Surrogate-model predictions for materials that may not exist (not calculations).

1. Dy1 Lu1 S3 (space group #62), S-site vacancy: ML-r2SCAN with HSE06 band edges (remark: further charges may be stable; 4f levels left out) transition level above valence band (+1/0) 2.3 eV
2. PtIn2 on CdS(10-10): ML-r2SCAN with HSE06 band edges (remark: this method failed a lab check) electron barrier 0.3 eV
3. LaOs$_{2}$ deposited on ZnO (000$\bar{1}$): ML-DFT-r2SCAN interface energy -4.3 J/m²
4. Ba1 Ga1 Pd12 Zr3 (space group #12): ML-DFT-r2SCAN bulk modulus 113 GPa
5. amorphous 54Al$_{2}$O$_{3}$·41.3GeO$_{2}$·4.8Y$_{2}$O$_{3}$: ML-DFT-r2SCAN (remark: a learned potential made the glass) estimated gap with tail states 3.9 eV
6. orthorhombic AlInN$_{2}$ (010) [wurtzite (10-10)] with a hexagonal NbN (10$\bar{1}$1) overlayer: ML-r2SCAN+rVV10 with HSE06 band edges (remark: this method failed a lab check) electron barrier 0.3 eV
7. Bi1 O3 Ra1 (space group #146): ML-DFT-HSE06 estimated band gap 2.5 eV
8. (110) Ag1 Cd1 F6 Y1 surface (space group #102), from the bulk band edges: ML-DFT-HSE06 ionization potential 8.0 eV